Predictions of a model fitted to DFT for materials that may not exist:

Within ML-RPBE, the (0001) SnTi surface [#194] is found to have a RPBE-calculated hydrogen adsorption energy ΔE_H* of -0.6 eV.
the (010) Ca₇As₁₀ surface [#9] was studied in ML-RPBE, where its RPBE-calculated oxygen adsorption energy ΔE_O* equals -0.5 eV.
The (0001) surface of Y2SbSe [R-3m] was studied in an ML model of the study of adsorption in HSE06+D4 (starting from r2SCAN's structures), where its E_ads(F) from HSE06+D4 equals -3.3 eV.
Within ML-RPBE, the (110) SnCuSb₂ surface [#122] is found to have a RPBE-calculated oxygen adsorption energy ΔE_O* of 0.9 eV.
Within an ML model of the study of adsorption in HSE06+D4 (starting from r2SCAN's structures), the (011̄8) ZnZr₃As₄ surface [#166] is found to have an energy of adsorption of CO from the D4-corrected HSE06 hybrid functional of -1.0 eV.
the (010) Sc₅HfC₅ surface [#12] was studied in ML-DFT-r2SCAN, where its oxygen adsorption energy calculated with the r²SCAN functional equals -3.0 eV.
Within ML-BEEF-vdW, on RPBE's structures, the (301) Pt₄Rh₅ surface [#139] is found to have a CO adsorption energy (BEEF-vdW) of -1.9 eV.
Within ML-RPBE, the (110) CuNiSi surface [#216] is found to have a RPBE-calculated chlorine adsorption energy ΔE_Cl* of -0.9 eV.
the (101̄0) Zn₂Ni₃Ce surface [#191] was studied in an ML model of the study of adsorption in HSE06+D4 (starting from r2SCAN+rVV10's structures), where its energy of adsorption of CO from the D4-corrected HSE06 hybrid functional equals -2.3 eV.
the (102) RuSrAs₂ surface [#129] was studied in an ML model of the study of adsorption in HSE06+D4 (starting from r2SCAN's structures), where its E_ads(N) from HSE06+D4 equals 0.1 eV.
Within ML-RPBE, the (001) Cu₆BaP₂ surface [#123] is found to have a RPBE-calculated hydrogen adsorption energy ΔE_H* of 0.3 eV.
Within ML-RPBE, the (0001) Cd₇Ba₂ surface [#164] is found to have a RPBE-calculated hydrogen adsorption energy ΔE_H* of 0.1 eV.
Within an ML model of the study of adsorption in HSE06+D4 (starting from r2SCAN's structures), the (001) La₂GeTe₄ surface [#62] is found to have an E_ads(H) from HSE06+D4 of 0.7 eV.
Within an ML model of the study of adsorption in HSE06+D4 (starting from r2SCAN's structures), the (331) Pd₃O₄ surface [#227] is found to have an energy of adsorption of OH from the D4-corrected HSE06 hybrid functional of 0.4 eV.
the (001) V₅Ce₉O₅ surface [#85] was studied in ML-RPBE, where its RPBE-calculated nitrogen adsorption energy ΔE_N* equals -1.9 eV.
the (001) CuCo₃Zr₄ surface [#25] was studied in ML-RPBE, where its RPBE-calculated hydrogen adsorption energy ΔE_H* equals -0.7 eV.
The (001) facet of strontium yttrate (SrY₂O₄) [#63] was studied in an ML model of the study of adsorption in HSE06 (starting from r2SCAN's structures), where its energy of fluorine adsorption with the Heyd–Scuseria–Ernzerhof (HSE06) functional equals 0.1 eV.
Within an ML model of the study of adsorption in HSE06+D4 (starting from r2SCAN's structures), the (101̄4) V₂NbCa₃C₆ surface [#166] is found to have an E_ads(H) from HSE06+D4 of -1.4 eV.
The (102) surface of TcCoAl [I4mm] was studied in ML-RPBE, where its COOH adsorption energy using the revised PBE functional of Hammer, Hansen and Nørskov equals -1.1 eV.
Within an ML model of the study of adsorption in HSE06 (starting from r2SCAN's structures), the (001) Ni₄Fe₅ surface [#139] is found to have an energy of fluorine adsorption with the Heyd–Scuseria–Ernzerhof (HSE06) functional of -0.8 eV.
Within an ML model of the study of adsorption in HSE06 (starting from r2SCAN's structures), the (001) Mn₃ScSi surface [#62] is found to have an energy of hydrogen adsorption with the Heyd–Scuseria–Ernzerhof (HSE06) functional of -1.0 eV.
The (111) surface of Pb2Sn2O7 [Fd-3m] was studied in an ML model of the study of adsorption in HSE06 (starting from r2SCAN's structures), where its energy of fluorine adsorption with the Heyd–Scuseria–Ernzerhof (HSE06) functional equals 0.8 eV.
the (011̄) NbScNi₂O₆ surface [#2] was studied in an ML model of the study of adsorption in HSE06+D4 (starting from r2SCAN's structures), where its energy of adsorption of OH from the D4-corrected HSE06 hybrid functional equals 1.1 eV.
Within ML-RPBE, the (0001) Ru₄Sn₄Ti₇Ta surface [#147] is found to have a RPBE-calculated oxygen adsorption energy ΔE_O* of -2.1 eV.